Machine-learning estimates, not calculations

estimated r2SCAN+rVV10 gives a Pnma ZrPtGe(001)/I4/mcm Hf2Si(101) junction an ideal work of separation (W_sep) of 3.96 J/m^2. estimated r2SCAN+rVV10 predicts that a Fddd TiGe2(001)/P63/mmc Hf2S(0001) junction has an ideal work of separation (W_sep) of 3.77 J/m^2. estimated r2SCAN+rVV10 gives a F-43m CdS(110)/I-42d CuAlS2(110) junction an ideal work of separation (W_sep) of 0.64 J/m^2. estimated r2SCAN+rVV10 gives a P21/m Ir4Si5(001)/Fm-3m Ca(110) junction an ideal work of separation (W_sep) of 2.39 J/m^2. estimated r2SCAN+rVV10 gives a Fd-3m ZrW2(110)/C2/c Cu6Sn5(001) junction an ideal work of separation (W_sep) of 3.83 J/m^2. estimated r2SCAN+rVV10 gives a R-3m Bi2Te2S(0001)/P-3m1 CaCd2As2(0001) junction an ideal work of separation (W_sep) of 0.5 J/m^2. estimated r2SCAN+rVV10 predicts that a Pnnm PtGe2(110)/Fm-3m PbS(100) junction (remark: this method failed a lab check: work of separation) has an ideal work of separation (W_sep) of 0.59 J/m^2. estimated r2SCAN+rVV10 gives a Fm-3m ThGe(100)/Fm-3m YSb(100) junction an ideal work of separation (W_sep) of 1.61 J/m^2. estimated r2SCAN+rVV10 gives a Pbcn W2C(010)/I4/mcm Ta5Ge3(110) junction an ideal work of separation (W_sep) of 5.46 J/m^2. estimated r2SCAN+rVV10 predicts that a Pnma CaZrO3(010)/P4/nmm LiOH(001) junction has an ideal work of separation (W_sep) of 0.88 J/m^2. estimated r2SCAN+rVV10 predicts that a Pnma TiSi(001)/P63/mmc SrCuAs(0001) junction (remark: this method failed a lab check: work of separation) has an ideal work of separation (W_sep) of 0.91 J/m^2. estimated r2SCAN+rVV10 predicts that P63/mmc PtSb(10-10) on Fd-3m LaRu2(100) has an ideal work of separation (W_sep) of 2.54 J/m^2. estimated r2SCAN+rVV10 predicts that a Pm-3m LiTl(100)/R-3 Mo3Te4(01-12) junction has an ideal work of separation (W_sep) of 1.17 J/m^2. estimated r2SCAN+rVV10 predicts that Rh(111) on SrMoO4(001) (scheelite structure) (remark: this method failed a lab check: a work of adhesion's change between two substrates) has a separation work of 0.95 J/m^2. estimated r2SCAN+rVV10 predicts that Fm-3m TbTe(100) on P-4m2 CdZnTe2(100) [zincblende (110)] (remark: this method failed a lab check: work of separation) has an ideal work of separation (W_sep) of 0.68 J/m^2. estimated r2SCAN+rVV10 gives an I4/m Nb5Te4(100)/P41212 SiO2(001) junction (remark: this method failed a lab check: work of separation) an ideal work of separation (W_sep) of 1.06 J/m^2. estimated r2SCAN+rVV10 gives a Pca21 HfO2(110)/Pm-3m BaZrO3(110) junction an ideal work of separation (W_sep) of 2.05 J/m^2. estimated r2SCAN+rVV10 gives a Fm-3m Rh2P(110)/Fm-3m Cu(110) junction an ideal work of separation (W_sep) of 2.83 J/m^2. estimated r2SCAN+rVV10 predicts that Al(111) in contact with C49-structured ZrSi2(001) (remark: this method has passed no lab check, and failed one on pairs that react) has a separation work of 2.15 J/m^2. estimated r2SCAN+rVV10 predicts that R-3m KTbS2(10-14) on Fm-3m AgCl(110) has an ideal work of separation (W_sep) of 0.94 J/m^2. estimated r2SCAN+rVV10 predicts that a P6222 TaGe2(10-10)/Fm-3m VN(100) junction has an ideal work of separation (W_sep) of 2.14 J/m^2. estimated r2SCAN+rVV10 predicts that a P63/mmc LaSeF(0001)/P-62m CaAgP(10-10) junction has an ideal work of separation (W_sep) of 1.84 J/m^2. estimated r2SCAN+rVV10 gives a P-6m2 MoC(10-10)/P63/mmc Co(10-10) junction an ideal work of separation (W_sep) of 4.87 J/m^2. estimated r2SCAN+rVV10 predicts that a Pm-3m YZn(111)/Fm-3m HoTe(100) junction has an ideal work of separation (W_sep) of 1.58 J/m^2. estimated r2SCAN+rVV10 gives Li(110) in contact with orthorhombic perovskite-structured CaTiO3(100) (remark: this method failed a lab check: a work of adhesion's change between two substrates) a separation work of 1.37 J/m^2. estimated r2SCAN+rVV10 predicts that Fm-3m CoSi2(110) on Cmcm YSi(010) has an ideal work of separation (W_sep) of 2.44 J/m^2. estimated r2SCAN+rVV10 predicts that a P21/m TaS3(10-2)/I41/amd Sn(101) junction has an ideal work of separation (W_sep) of 0.34 J/m^2. estimated r2SCAN+rVV10 predicts that R3m NiS(02-21) on R-3m RbTmO2(10-14) (remark: this method failed a lab check: work of separation) has an ideal work of separation (W_sep) of 0.82 J/m^2. estimated r2SCAN+rVV10 gives an I41/amd YSi2(001)/Fm-3m HoTe(100) junction an ideal work of separation (W_sep) of 1.23 J/m^2. estimated r2SCAN+rVV10 predicts that an I4/mcm Co2B(101)/P-3m1 HfTe2(0001) junction has an ideal work of separation (W_sep) of 0.97 J/m^2. estimated r2SCAN+rVV10 predicts that a Fm-3m VN(100)/Pm-3m HoTl(100) junction has an ideal work of separation (W_sep) of 2.56 J/m^2. estimated r2SCAN+rVV10 gives a P6/mmm AlB2(0001)/I-42d MgSiAs2(100) junction (remark: this method failed a lab check: work of separation) an ideal work of separation (W_sep) of 1.38 J/m^2.